Machine-learning estimates, not calculations

{"compound": "zinc-blende ZnTe", "system": "complex of Al on the Zn site and a Mg_Zn substitution", "method": "ML-predicted HSE06", "binding energy for Al_Zn(+1) + Mg_Zn(0) → Al_Zn–Mg_Zn(+1) [eV]": 0.07}
{"compound": "HfZrO4", "space_group": "Pc", "system": "complex of silver at a hafnium site and yttrium replacing a zirconium atom, an ordered alloy", "method": "ML-estimated HSE06", "energy lowering upon pairing, Ag_Hf(0) + Y_Zr(0) → Ag_Hf–Y_Zr(0) [eV]": 0.83}
{"compound": "beta-Si3N4", "system": "Mg_Si-Li_i pair", "method": "surrogate HSE06", "binding energy (positive if they attract) (Mg_Si(-2) + Li_i(+1) → Mg_Si–Li_i(-1)) [eV]": 1.65}
{"compound": "wurtzite GaN", "system": "P interstitial with charge +1", "method": "ML-r2SCAN", "migration barrier [eV]": 1.26}
{"compound": "wurtzite AlN", "space_group": "P63mc", "system": "O on N's site next to interstitial vanadium (V, which isn't a vacancy)", "method": "ML-estimated HSE", "remark": "shallow levels aren't counted", "trap level Et − Ev (3+/2+) [eV]": 1.95}
{"compound": "MgO", "space_group": "Fm-3m", "system": "1NN complex of Be on the Mg sublattice with an extra Ni atom between lattice sites", "method": "ML-estimated HSE06", "defect-pair binding energy for Be_Mg(0) + Ni_i(0) → Be_Mg–Ni_i(0) [eV]": 1.19}
{"compound": "monoclinic HfO2", "system": "nearest-neighbor pair of an extra, interstitial H atom and substitutional Sn on the Hf sublattice", "method": "estimated HSE06", "binding energy (positive if they attract) (Sn_Hf(0) + H_i(-1) → Sn_Hf–H_i(-1)) [eV]": 0.41}
{"compound": "silicon", "system": "one Si atom in an interstitial position as a nearest neighbour of one C atom in an interstitial position", "method": "ML-estimated HSE06", "remark": "shallow levels aren't counted", "transition level above valence band (+1/0) [eV]": 0.57}
{"compound": "C", "space_group": "Fd-3m", "system": "nearest-neighbour pair of Te at a site normally held by C and one Be atom in an interstitial position", "method": "ML-predicted HSE06", "binding energy (positive if they attract) (Fermi level at mid-gap) [eV]": 0.17}
{"compound": "monoclinic Ga2O3", "system": "nearest-neighbor pair of zinc on the gallium site and substitutional lanthanum on the gallium sublattice", "method": "surrogate HSE06", "remark": "shallow levels aren't counted", "CBM-referenced depth of ε(+1/0) [eV]": 3.49}
{"compound": "AlAs", "system": "S interstitial carrying total charge +2, zinc-blende", "method": "ML-predicted r2SCAN", "kinetic barrier to long-range diffusion [eV]": 1.37}
{"compound": "4H-SiC", "system": "nearest-neighbor pair of selenium on the silicon site and scandium on the silicon site", "method": "ML-predicted HSE06", "E_B (neutral) [eV]": 2.42}
{"compound": "fluorite CeO2", "system": "1NN complex of P substituting for O with the Si-on-Ce substitution", "method": "estimated HSE06", "binding energy for P_O(+7) + Si_Ce(0) → P_O–Si_Ce(+7) [eV]": 2.12}
{"compound": "rutile SnO2", "system": "first-neighbour pair formed by Ba at a site normally held by Sn and the Si-on-Sn substitution", "method": "surrogate HSE06", "remark": "shallow levels aren't counted", "energy of the +2/+1 transition above the valence band top [eV]": 0.18}
{"compound": "A-type La2O3", "system": "vacancy on the O site beside substitutional As on the La sublattice", "method": "ML-estimated HSE06", "remark": "shallow levels aren't counted", "E(-3/-4) − E_VBM [eV]": 4.62}
{"compound": "alpha-Al2O3", "space_group": "R-3c", "system": "In_Al substitutional defect with one Ca atom in place of a host Al atom as its nearest neighbour", "method": "surrogate HSE06", "charge-conserving binding energy for Ca_Al(-1) + In_Al(0) → Ca_Al–In_Al(-1) [eV]": 0.05}
{"compound": "crystalline InGaZnO4, with Ga and Zn ordered in rows", "system": "Li_Zn-Te_O pair", "method": "ML-predicted HSE06", "binding energy of the 0 complex [eV]": 1.1}
{"compound": "zinc-blende CdTe", "space_group": "F-43m", "system": "Li at a site normally held by Cd in the first coordination shell of a vacancy on the Cd sublattice", "method": "ML-predicted HSE06", "remark": "shallow levels aren't counted", "transition level above valence band (-1/-3) [eV]": 0.96}
{"compound": "zinc-blende InP", "space_group": "F-43m", "system": "first-neighbour pair formed by a single Na interstitial and one H atom in an interstitial position", "method": "surrogate HSE06", "remark": "shallow levels aren't counted", "thermodynamic charge transition level (+2/0) from the valence band [eV]": 0.87}
{"compound": "zinc-blende GaAs", "system": "Cl on the As sublattice and one Zn atom in place of a host Ga atom side by side", "method": "ML-predicted HSE06", "pair binding energy at total charge -1 [eV]": 0.47}
{"compound": "C-type Y2O3", "system": "B substituting for Y with substitutional C on the O site as its nearest neighbour", "method": "ML-predicted HSE06", "binding energy evaluated at mid-gap [eV]": 3.23}
{"compound": "zinc-blende SiGe", "system": "Ag_Si-Si_i pair, an ordered alloy", "method": "ML-predicted HSE06", "binding energy at E_F = the valence band's top [eV]": 1.12}
{"compound": "h-BN", "space_group": "P63/mmc", "system": "nearest-neighbour pair of Ca substituting for B and the N vacancy", "method": "ML-estimated HSE06", "binding energy when E_F lies at the conduction band's bottom [eV]": 2.57}
{"compound": "α-Ge", "system": "F at an interstitial site with Cl at a site normally held by Ge as its nearest neighbour", "method": "estimated HSE06", "association energy for Cl_Ge(+1) + F_i(-1) → Cl_Ge–F_i(0) [eV]": 1.15}
{"compound": "fluorite CaF2", "system": "C at a F site next to Sn on the Ca site", "method": "ML-predicted HSE06", "fixed-charge binding energy (q = -4) [eV]": 0.15}
{"compound": "Au", "system": "Ga_Au bound to a nearest-neighbour Au vacancy, fcc", "method": "ML-r2SCAN", "migration barrier [eV]": 0.42}
{"compound": "B4 ZnO", "system": "complex of gallium at a zinc site and a zinc atom at an interstitial site", "method": "ML-estimated HSE06", "remark": "shallow levels aren't counted", "distance of the +3/+1 level below the conduction band [eV]": 0.26}
{"compound": "anatase (TiO2)", "system": "1NN complex of the N_O substitutional defect with the Be-on-Ti substitution", "method": "ML-estimated HSE06", "fixed-charge binding energy (q = +3) [eV]": 2.8}
{"compound": "cuprite Cu2O", "system": "complex of an In atom occupying a Cu site and La in place of one Cu atom", "method": "ML-predicted HSE06", "remark": "shallow levels aren't counted", "ε(+1/0) above the valence band maximum [eV]": 1.51}
{"compound": "molybdenite (MoS2)", "space_group": "P63/mmc", "system": "complex of In substituting for Mo and substitutional Si on the Mo sublattice", "method": "ML-estimated HSE06", "binding energy (positive if they attract) (In_Mo(-1) + Si_Mo(0) → In_Mo–Si_Mo(-1)) [eV]": 0.33}
{"compound": "c-In2O3", "system": "nearest-neighbour pair of Ge on the In sublattice and the Mn_i defect", "method": "ML-estimated HSE06", "pair binding energy for a Fermi level at the host's own trapped hole's level [eV]": -1.23}
{"compound": "Sc2O3", "space_group": "Ia-3", "system": "As_int carrying total charge -1, bixbyite", "method": "ML-predicted r2SCAN", "activation energy for migration [eV]": 1.17}